Estimated by a model fitted to DFT

estimated HSE06 run on 4H-SiC, one Ag atom in place of a host C atom and the P-on-C substitution on neighbouring sites finished: stabilization energy of the pair in Ag_C(-2) + P_C(+1) → Ag_C–P_C(-1) = 0.8 eV
ML-predicted HSE06 run on monoclinic HfO2, yttrium on the hafnium site paired with interstitial nickel finished: binding energy (attraction positive) for Y_Hf(-1) + Ni_i(0) → Y_Hf–Ni_i(-1) = 0.23 eV